cubic Sn4NiGa [No. 216] | ML-DFT (r2SCAN) | predicted electronic band gap: 0.00 eV
triclinic Nb2TlCu3Te9 [No. 2] | ML-hybrid DFT (HSE06) | predicted electronic band gap: 0.27 eV
rhombohedral GaGeTe(0001) covered by hexagonal SrAg5(0001) | ML-r²SCAN+rVV10 (remark: this method failed a lab check) | interfacial work of separation: 0.63 J m⁻²
trigonal Ca7B2(2-1-13) [No. 157] | ML-DFT (r2SCAN) | electron work function: 2.86 eV
K2HfS6O21 [C2/m], O vacancy, in the growth that favours it most | ML-r²SCAN with HSE06 band edges (remark: further charges may be stable) | midgap formation energy: 0.55 eV
triclinic WSe6AtCl6 [No. 2] | ML-r²SCAN+rVV10 | conduction-band effective mass: 2.57 m_0
orthorhombic Ba2Bi2O5 [No. 62] | ML-DFT (r2SCAN) | conduction-band effective mass: 0.80 m_0
AlxGa1−xN (x = 0.5625)/InxGa1−xN (x = 0.375), strained to Al0.625Ga0.375N (0001) | ML-HSE06+SOC (remark: this method failed a lab check) | ΔEc (In0.375Ga0.625N relative to Al0.5625Ga0.4375N): -1.58 eV
Si0.59Ta0.41O1.37N0.56 glass | ML-DFT (r2SCAN) (remark: a learned potential made the glass) | predicted electronic gap counting tail states: 2.48 eV
Ba2BeTe3 [Pnma] | ML-DFT (r2SCAN) | ion-clamped dielectric constant (r²SCAN): 6.24
TiN(001) coating on FeB-type TiSi(110) | ML-r²SCAN+rVV10 (remark: this method failed a lab check) | interfacial work of separation: 1.66 J m⁻²
orthorhombic BaCa2Pb3F18 [No. 66], migration of the F interstitial, ion charge: -1, path: the easiest | ML-HSE06 on a learned potential's paths | migration barrier: 0.77 eV